trigonal SrInGeH (P3m1) | ML-r²SCAN shifted to the HSE06 gap | efficiency of an ideal solar cell 0.5 μm thick by direct absorption 21 %
orthorhombic Dy2NiSn6 (Cmmm) | ML-r²SCAN+rVV10 | cohesive energy 4.3 eV/atom
Hf7Ag14Sb2SeS23 (C2/m) | ML-r²SCAN + SOC | conduction spin splitting coefficient α 0.000 eV Å
Y4N2Te2S (C2/m), (001) surface | ML-r2SCAN | filled surface states above valence top 0.27 eV
Rb3La2PuO6 (P1) | ML-r²SCAN shifted to the HSE06 gap | estimated onset above band gap 0.11 eV
Mg3BeSe4 (P-43m), Mg on Se's site, in the growth that favours it most | ML-r²SCAN+rVV10 with HSE06 band edges (remark: further charges may be stable) | formation energy with Fermi level at valence band top (charge +2) -1.0 eV
tetragonal Ca20Ga9B6Au5 (P4/mmm) | ML-r2SCAN | Young's modulus 71 GPa
orthorhombic Ta6Mn3Co4Mo3Rh2 (Cmmm) | ML-r2SCAN | resistivity times mean free path 22 ×10⁻¹⁶ Ω m²